A fitted model's guesses for possibly hypothetical materials (not first-principles results).

compound  space group  case  functional  remark  charge-state transition level (1+/0) referenced to the VBM [eV]
Ca3ZrSi2O9  P2_1/c  Li atom occupying a Ca lattice site  ML-r2SCAN with HSE06 band edges  further charges may be stable  0.53